Surrogate-model predictions

AgInTe$_{2}$(110)/ZnF$_{2}$(100) stack
functional: ML-estimated r2SCAN+rVV10
interfacial work of separation: 0.48 J/m2

SnSe(100) (Pnma)/BaMg$_{2}$Bi$_{2}$(10$\bar{1}$1) stack
functional: ML-estimated r2SCAN+rVV10
interfacial work of separation: 0.51 J/m2

Co$_{3}$O$_{4}$(100)/AlP(100) stack
functional: ML-estimated r2SCAN+rVV10
interfacial work of separation: 3.58 J/m2

Rh(111)/HfGeTe$_{4}$(010) stack
functional: ML-estimated r2SCAN+rVV10
remark: this method failed a lab check: work of separation
interfacial work of separation: 1.69 J/m2

Tm(0001)/BaCO$_{3}$(001) stack
functional: ML-estimated r2SCAN+rVV10
remark: this method failed a lab check: work of separation
interfacial work of separation: 1.07 J/m2

Ir$_{4}$Si$_{5}$(001)/TiIr$_{3}$(110) stack
functional: ML-estimated r2SCAN+rVV10
interfacial work of separation: 5.13 J/m2

NdS(100)/ZnSb$_{2}$O$_{6}$(100) stack
functional: ML-estimated r2SCAN+rVV10
remark: this method failed a lab check: work of separation
interfacial work of separation: 2.55 J/m2

NbC(100)/LaMg$_{2}$(111) stack
functional: ML-estimated r2SCAN+rVV10
interfacial work of separation: 2.08 J/m2